compound & functional & remark & predicted gap with tail states [eV] \\
\hline
non-crystalline Y$_{0.57}$Si$_{0.43}$O$_{0.875}$N$_{0.56}$ & ML-r²SCAN & a learned potential made the glass & 3.28 \\